Compound; Space group; Case; Method; Electron affinity (EA) [eV]
NaCrGe2O6; C2/c; (1 1 -1) facet, from the bulk band edges; ML-r2SCAN+U; 3.63
La3BTe6; Cmc2_1; (1 1 0) facet, from the bulk band edges; ML-r2SCAN+rVV10; 3.94
CuTi2O2(AsO4)2; P21/c; (10-1) surface, from the bulk band edges; ML-r2SCAN meta-GGA; 5.50
Sr3Y4O9; R32; (0001) facet, from the bulk band edges; ML-r2SCAN meta-GGA; -1.32
Pb6SiO8; F-43m; (100) surface, from the bulk band edges; ML-HSE06 hybrid DFT; 2.59
Ba2CaTeO6; C2/m; (1 1 -1) facet, from the bulk band edges; ML-HSE06 hybrid DFT; 0.13
Ca2AlPO6; P2_1/c; (0 0 1) facet, from the bulk band edges; ML-r2SCAN meta-GGA; -0.42
Pd3PbO8; P-3m1; (10-11) facet, from the bulk band edges; ML-HSE06 hybrid DFT; 5.84
ScBi2O4I; P4/mmm; (1 0 2) facet, from the bulk band edges; ML-HSE06 hybrid DFT; 3.92
Li2BeGeS4; I-42m; (1 0 1) facet, from the bulk band edges; ML-HSE06 hybrid DFT; 3.28
Rb2PaF7; C2/c; (001) surface, from the bulk band edges; ML-HSE06 hybrid DFT; 3.51
Sr5Si2N6; P2_12_12_1; (0 1 1) facet, from the bulk band edges; ML-r2SCAN meta-GGA; -0.02
FrNaI3; I4/mmm; (213) surface, from the bulk band edges; ML-r2SCAN+rVV10; 4.37
ordered W0.875Mo0.125Se2; P-6m2; (0001) facet, from the bulk band edges; ML-HSE06 hybrid DFT; 3.79
SrAl2S4; Fddd; (001) surface, from the bulk band edges; ML-HSE06 hybrid DFT; 0.52
ordered Cd0.5Zn0.5Te; R3m; (01-18) facet, from the bulk band edges; ML-HSE06 hybrid DFT; 3.94
ordered AlAs0.5P0.5; P1; (1 -1 0) facet, from the bulk band edges; ML-HSE06 hybrid DFT; 3.79
vanadium(III) sulfate; Pmn2_1; (0 0 1) facet, from the bulk band edges; ML-HSE06 hybrid DFT; 5.84
ZnS; Fm-3m; (210) surface, from the bulk band edges; ML-HSE06 hybrid DFT; 4.54
SrRuWO6; P312; (11-22) facet, from the bulk band edges; ML-HSE06 hybrid DFT; 4.06
vanadium(II) fluoride; P-3m1; (01-13) facet, from the bulk band edges; ML-HSE06 hybrid DFT; 1.05
hafnium silicate; C2/m; (0 1 0) facet, from the bulk band edges; ML-HSE06 hybrid DFT; 0.89
Rb4Ni3F10; I4/mmm; (1 1 1) facet, from the bulk band edges; ML-HSE06 hybrid DFT; 0.84
NbS4; C2/c; (1 1 -1) facet, from the bulk band edges; ML-HSE06 hybrid DFT; 3.52
Zn4MgS5; Cm; (010) surface, from the bulk band edges; ML-HSE06 hybrid DFT; 3.24
strontium tetraborate; Pmn2_1; (1 0 0) facet, from the bulk band edges; ML-r2SCAN meta-GGA; -1.50
Ca8GdY7Al8O32; Pmmn; (001) surface, from the bulk band edges; ML-HSE06 hybrid DFT; 0.13
CeBi3S6; P2_1/m; (3 0 -1) facet, from the bulk band edges; ML-r2SCAN meta-GGA; 4.22
BaBe3Se4; I-42m; (0 0 1) facet, from the bulk band edges; ML-r2SCAN meta-GGA; 1.50
SrCaCoO3; C2/m; (1 0 0) facet, from the bulk band edges; ML-HSE06 hybrid DFT; 0.72
Sr3CuIrO6; C2/c; (1 1 -1) facet, from the bulk band edges; ML-HSE06 hybrid DFT; 1.81
La3AlTiSe7; I-4c2; (1 0 0) facet, from the bulk band edges; ML-r2SCAN+rVV10; 3.63